Surrogate-model predictions

{"formula": "yttrium sesquioxide", "sg": "Ia-3", "case": "Cu_i migration, bixbyite, neutral charge state", "xc": "ML-predicted DFT-r2SCAN", "migration barrier [eV]": 0.75}
{"formula": "red copper oxide", "sg": "Pn-3m", "case": "Li_i-Zn_Cu", "xc": "ML-DFT-HSE06", "binding energy (positive if they attract) (between neutral defects) [eV]": 0.71}
{"formula": "zinc-blende AlAs", "sg": "F-43m", "case": "Sc on Al's site next to a vacancy of Al", "xc": "ML-predicted DFT-HSE06", "binding energy (positive if they attract) (Sc_Al(0) + v_Al(-1) → Sc_Al–v_Al(-1)) [eV]": 0.24}
{"formula": "silicon(IV) oxide", "sg": "P3221", "case": "Ga_i migration, α-quartz, neutral charge state", "xc": "ML-DFT-r2SCAN", "migration barrier [eV]": 0.5}
{"formula": "hafnium zirconate", "sg": "Pc", "case": "Zr_i-Mg_Hf, chemically ordered alloy", "xc": "estimated DFT-HSE06", "remark": "shallow levels aren't counted", "transition level below conduction band (-3/-4) [eV]": 0.06}
{"formula": "alpha-Al2O3", "sg": "R-3c", "case": "C on O's site next to Fe on Al's site", "xc": "estimated DFT-HSE06", "remark": "shallow levels aren't counted", "transition level above valence band (-2/-3) [eV]": 5.89}
{"formula": "wurtzite GaN", "sg": "P63mc", "case": "Br on N's site next to Y on Ga's site", "xc": "ML-estimated DFT-HSE06", "binding energy (positive if they attract) (Fermi level at the valence band's top) [eV]": 0.07}
{"formula": "diamond-cubic germanium", "case": "Zn_Ge-Zn_Ge", "xc": "ML-DFT-HSE06", "binding energy (positive if they attract) (Zn_Ge(-2) + Zn_Ge(-2) + h⁺ → Zn_Ge–Zn_Ge(-3)) [eV]": -0.75}
{"formula": "4H-SiC", "sg": "P63mc", "case": "F on C's site next to Zn on C's site", "xc": "ML-DFT-HSE06", "binding energy (positive if they attract) (F_C(+3) + Zn_C(0) → F_C–Zn_C(+3)) [eV]": 1.31}
{"formula": "β-trisilicon tetranitride", "case": "V_Si-Ca_Si", "xc": "ML-DFT-HSE06", "binding energy (positive if they attract) (Ca_Si(-1) + v_Si(-2) → Ca_Si–v_Si(-3)) [eV]": 0.96}
{"formula": "zinc monoselenide", "sg": "F-43m", "case": "Ta_i migration, zinc-blende, 5+ charge state", "xc": "surrogate DFT-r2SCAN", "migration barrier [eV]": 1.9}
{"formula": "rutile germanium(IV) oxide", "sg": "P42/mnm", "case": "Sr_Ge-S_O", "xc": "ML-estimated DFT-HSE06", "binding energy (positive if they attract) (S_O(+2) + Sr_Ge(0) → S_O–Sr_Ge(+2)) [eV]": 3.53}
{"formula": "InP", "sg": "F-43m", "case": "Lu migration by the vacancy mechanism, zinc-blende, on In's site, paired with a vacancy of In, charge -3", "xc": "estimated DFT-r2SCAN", "migration barrier [eV]": 1.74}
{"formula": "carbon", "sg": "Fd-3m", "case": "Cr_i migration, diamond-cubic, 3+ charge state", "xc": "ML-DFT-r2SCAN", "migration barrier [eV]": 2.28}
{"formula": "cassiterite (tin(IV) oxide)", "case": "S_O-Mg_Sn", "xc": "estimated DFT-HSE06", "remark": "shallow levels aren't counted", "transition level below conduction band (+5/+4) [eV]": 2.33}
{"formula": "zinc telluride", "sg": "F-43m", "case": "diffusion of Zn-site Mo via Zn vacancies, zinc-blende, neutral charge state", "xc": "estimated DFT-r2SCAN", "migration barrier [eV]": 1.62}
{"formula": "sphalerite (zinc monosulfide)", "case": "K_i-Y_Zn", "xc": "ML-predicted DFT-HSE06", "remark": "shallow levels aren't counted", "transition level above valence band (+2/0) [eV]": 2.64}
{"formula": "hafnium(IV) oxide", "sg": "Pca21", "case": "Lu_Hf-In_Hf", "xc": "ML-predicted DFT-HSE06", "binding energy (positive if they attract) (between neutral defects) [eV]": 0.79}
{"formula": "zinc blende SiGe", "sg": "F-43m", "case": "I_Si-Al_Ge, chemically ordered alloy", "xc": "ML-estimated DFT-HSE06", "binding energy (positive if they attract) (Al_Ge(-1) + I_Si(+1) → Al_Ge–I_Si(0)) [eV]": 0.96}
{"formula": "elemental silicon", "sg": "Fd-3m", "case": "diffusion of Si-site Ga via Si vacancies, diamond-cubic, 2- charge state", "xc": "ML-predicted DFT-HSE06", "migration barrier [eV]": 1.28}
{"formula": "lanthanum sesquioxide", "sg": "P-3m1", "case": "Re_i migration, hexagonal, 3+ charge state", "xc": "surrogate DFT-HSE06", "migration barrier [eV]": 1.89}
{"formula": "bixbyite diindium trioxide", "sg": "Ia-3", "case": "Sr_In-Be_In", "xc": "estimated DFT-HSE06", "binding energy (positive if they attract) (Be_In(+1) + Sr_In(0) → Be_In–Sr_In(+1)) [eV]": 1.44}
{"formula": "sinoite (disilicon dinitride oxide)", "case": "V_O-Cl_O", "xc": "surrogate DFT-HSE06", "binding energy (positive if they attract) (Cl_O(-1) + v_O(-1) → Cl_O–v_O(-2)) [eV]": 0.06}
{"formula": "2H-tungsten(IV) sulfide", "sg": "P63/mmc", "case": "Ta_W-Se_S", "xc": "surrogate DFT-HSE06", "binding energy (positive if they attract) (Se_S(0) + Ta_W(-1) → Se_S–Ta_W(-1)) [eV]": -0.06}
{"formula": "rock salt magnesium monoxide", "case": "P_O-N_O", "xc": "ML-DFT-HSE06", "binding energy (positive if they attract) (Fermi level at mid-gap) [eV]": 0.24}
{"formula": "2H-MoS2", "sg": "P63/mmc", "case": "W on Mo's site next to interstitial Li", "xc": "ML-predicted DFT-HSE06", "binding energy (positive if they attract) (between neutral defects) [eV]": -0.13}
{"formula": "monoclinic ZrO2", "sg": "P21/c", "case": "As on Zr's site next to Nb on Zr's site", "xc": "ML-predicted DFT-HSE06", "binding energy (positive if they attract) (Fermi level at mid-gap) [eV]": 0.11}
{"formula": "h-BN", "sg": "P63/mmc", "case": "vacancy of N next to interstitial vanadium (V, which isn't a vacancy)", "xc": "surrogate DFT-HSE06", "binding energy (positive if they attract) (Fermi level at mid-gap) [eV]": 3.14}
{"formula": "tetragonal strontium titanium trioxide", "sg": "I4/mcm", "case": "Sb_Sr-N_O", "xc": "ML-predicted DFT-HSE06", "binding energy (positive if they attract) (N_O(-1) + Sb_Sr(+1) → N_O–Sb_Sr(0)) [eV]": 0.42}
{"formula": "CoSi2", "sg": "Fm-3m", "case": "Mo migration by the vacancy mechanism, fluorite-type, on Si's site, paired with a vacancy of Si", "xc": "estimated DFT-r2SCAN", "migration barrier [eV]": 2.07}
{"formula": "zinc blende gallium monoarsenide", "sg": "F-43m", "case": "Ni_i-C_As", "xc": "estimated DFT-HSE06", "binding energy (positive if they attract) (Fermi level at the conduction band's bottom) [eV]": 0.24}
{"formula": "α-tin(II) oxide", "case": "Ba_Sn-Al_Sn", "xc": "ML-estimated DFT-HSE06", "binding energy (positive if they attract) (Fermi level at the valence band's top) [eV]": 0.27}